# Output of a DFT surrogate for possibly hypothetical materials

Calculations on amorphous Ba-Si-O-N (cation ratio Ba:Si = 51:49, N/(N+O) = 0.44) with ML-r2SCAN with HSE06's shift (remark: a learned potential made the glass; this method failed a lab check) yield a predicted Tauc gap of 3.53 eV. Calculations on amorphous Ge–Se–S (22 at.% Ge, 34 at.% Se and 44 at.% S) with ML-r2SCAN with HSE06's shift (remark: a learned potential made the glass; this method failed a lab check) yield a predicted Tauc gap of 2.04 eV.